Estimated by a model fitted to DFT

## wurtzite AlN (P63mc), Sc on Al's site next to Sr on Al's site
surrogate hybrid DFT (HSE06) results
remark: shallow levels aren't counted
E(+/2+) - E<sub>VBM</sub>: 0.01 eV